Estimated by a model fitted to DFT

compound & theory & remark & ideal work of separation [J/m^2] \\
\hline
CuAu(101) on a LiTaO₃(11−20) substrate & ML-estimated r²SCAN+rVV10 & this method failed a lab check: a work of adhesion's change between two substrates & 1.1 \\
ZrRu(110) on a MgI₂(0001) substrate & ML-estimated r²SCAN+rVV10 & this method failed a lab check: work of separation & 0.4 \\
Ag(111) on a Na₂O(110) substrate & ML-estimated r²SCAN+rVV10 & this method failed a lab check: a work of adhesion's change between two substrates & 0.8 \\
Pa-3 PtP2(110) on P4mm BaTiO3(110) & ML-estimated r²SCAN+rVV10 & - & 1.4 \\
ZnSe(110) on a SnF₄(001) substrate & ML-estimated r²SCAN+rVV10 & - & 0.2 \\
P63/mmc NbSe2(0001) on Pnma Fe3C(110) & ML-estimated r²SCAN+rVV10 & - & 1.5 \\
ZrB₁₂(110) on a ZrGe(010) substrate & ML-estimated r²SCAN+rVV10 & - & 3.2 \\
Im-3m Fe(110) on I-42d ZnGeAs2(110) & ML-estimated r²SCAN+rVV10 & this method failed a lab check: work of separation & 2.6 \\